Surrogate-model predictions

We ran ML-estimated HSE on interstitial Be next to interstitial Mn in ferroelectric orthorhombic HfO<sub>2</sub> and found that its binding energy (positive if they attract) (Be_i(+2) + Mn_i(-1) → Be_i–Mn_i(+1)) is 1.05 eV.